| Compound | Symmetry | Theory | Stiffness matrix element C44 [GPa] |
|---|---|---|---|
| Rh2Zn6Ga | Cmmm, orthorhombic | ML-DFT-r2SCAN | 63.9 |
| ZrCrO4 | P2_1/c, monoclinic | ML-r2SCAN+U | 123.8 |
| K2Na2Li2Se3 | Cmc2_1, orthorhombic | ML-DFT-r2SCAN | 13.4 |
| V5Ni2La | I4/mcm, tetragonal | ML-DFT-r2SCAN | 41.7 |